Rough figures, taken from calculations and perturbed at random

| Compound | System | Method | (+1/0) thermodynamic transition level below the conduction band edge [eV] |
|---|---|---|---|
| Si | Cu interstitial paired with Ge at a substitutional site | approximate HSE | -0.07 |
| GaN | Fe on the Ga site paired with Ca on the Ga site | approximate HSE | 3.49 |